Predictions of a model fitted to DFT for real and hypothetical materials

We ran ML-r2SCAN+rVV10 with HSE06 band edges on trigonal AgScSe2(10-10) deposited on rhombohedral Bi2Te3(0001) and found that its band offset VBM(AgScSe2) − VBM(Bi2Te3) is -0.07 eV.
When FrRb2Ag3P2 in R-3m is calculated with ML-r2SCAN+rVV10, the B0 is 27.3 GPa.
We ran ML-r2SCAN+rVV10 on a ZrSiS contact to 1L PbI2 and found that its unrelaxed work of adhesion is 0.23 J/m^2.
When the BiOAt (0 0 1) surface in P4/nmm is calculated with ML-DFT-LDA, the ionization potential (IP) is 6.15 eV.
We ran ML-r2SCAN meta-GGA on a-As5Ge20In9Se66 (remark: a learned potential made the glass) and found that its low-frequency dielectric constant is 10.4.
We ran ML-r2SCAN meta-GGA on Ir2(SeO4)3 in R-3 and found that its electron band mass is 1.54 m_0.
We ran ML-r2SCAN+U on Li5CoF8 in Cmmm and found that its B0 is 62 GPa.
When LaCuS2 in P2_1/m is calculated with ML-r2SCAN+U+rVV10, the B0 is 74 GPa.